Values estimated by a neural network (not first-principles results):

[ML-r2SCAN] cubic IrSe in P213, cubic, (100) slab: γ_surf = 0.45 J/m2
[ML-PBEsol] cubic Hf3Zn3V in Fd-3m, cubic, (111) slab: γ_surf = 2.03 J/m2
[ML-r2SCAN+rVV10] Rb4Mg2S5 in I-4, (102) surface: γ_surf = 0.39 J/m2
[ML-r2SCAN] rhombohedral Sr8Te in R-3m, rhombohedral, (10-14) slab: γ_surf = 0.36 J/m2
[ML-r2SCAN] orthorhombic RbUO2(BO3) in Pbcm, orthorhombic, (130) slab: γ_surf = 0.45 J/m2
[ML-r2SCAN+rVV10] triclinic K2PrBiS4 in P-1, triclinic, (01-1) slab: γ_surf = 0.45 J/m2
[ML-r2SCAN+rVV10] hexagonal Ba4PtCuZn2 in P-6m2, hexagonal, (11-21) slab: γ_surf = 0.46 J/m2
[ML-r2SCAN] tetragonal ScMg3 in I4/mmm, tetragonal, (101) slab: γ_surf = 1.09 J/m2
[ML-r2SCAN] TaW2N5 in Pca21, (010) surface: γ_surf = 1.87 J/m2
[ML-r2SCAN+rVV10] orthorhombic TaN2 in Cmcm, orthorhombic, (151) slab: γ_surf = 1.30 J/m2
[ML-r2SCAN] tetragonal ScNi2Ge2 in P4/nmm, tetragonal, (001) slab: γ_surf = 1.60 J/m2
[ML-r2SCAN] tetragonal La2Nb2Ge2N in I4/mmm, tetragonal, (102) slab: γ_surf = 1.39 J/m2